Surrogate-model predictions

1. Ge4NbWN8 (Pmma, no. 51): ML-r2SCAN modulus of elasticity in shear 68 GPa